Estimates, from a fitted model

For each compound: ML-estimated band gap E_g [eV]; ML-estimated enthalpy of formation [eV per atom]; ML-estimated Debye temperature [K]; ML-estimated total thermal conductivity [W/(m K)]
C3 Cs4 O11 Se1 | 4.87, -1.73, 190, 0.95
Mg(Bi19O29)2 | 3.02, -1.26, 230, 1.13
Ga0.68In0.32As0.78Sb0.22 | 0.69, -0.31, 280, 5.3
Cu0.12Hg1.88CN2Cl2 | 2.98, -0.12, 130, 0.85
Bi1 Mn1 O5 Sb1 | 2.09, -1.67, 370, 2.20
Br1 Nb3 O15 Te4 | 3.15, -1.89, 310, 1.49
Ba3 Br4 Li2 O7 V2 | 3.19, -2.64, 240, 1.52
CdTe0.5Se0.5 | 1.44, -0.60, 170, 3.36
VPr0.47Sc0.53O4 | 3.24, -3.11, 440, 5.1
Si2.2C0.8N4 | 5.43, -0.81, 660, 16.0
Lu1 Na1 O8 S2 | 7.68, -2.31, 370, 2.51
RbLi0.8Na0.2S | 3.55, -1.37, 260, 1.22
Cu1 Ga2 O4 | 2.66, -1.85, 520, 6.2
H10 Li3 N10 | 4.35, -0.14, 390, 2.17
Ge1 Mg1 P2 | 2.08, -0.41, 400, 21.5
Na4ZnW3O12 | 4.17, -2.23, 310, 1.56
Ag3 Se2 Tl1 | 0.72, -0.20, 130, 0.225
Pm-3m Ag3SBr0.09I0.91 | 0.99, -0.18, 140, 0.259
K2CoAs4O12 | 3.31, -1.64, 370, 2.64
Zn0.97Sn0.03S | 3.46, -1.02, 340, 10.2
KSmCaO3 | 5.53, -3.09, 420, 3.39
FeBiS2O | 0.70, -0.76, 230, 1.94
In3 O6 Pr1 | 3.11, -2.38, 400, 4.65
Br1 Cl1 Cs1 Rb1 | 7.16, -2.17, 150, 0.75